Estimated by a model fitted to DFT

## HfO2 (space group Pca21), Sc on Hf's site next to interstitial N
ML-predicted HSE06 results
pairing energy for Sc_{Hf}^{-} + N_{i}^{+} → (Sc_{Hf}-N_{i})^{0} (positive if bound): 0.46 eV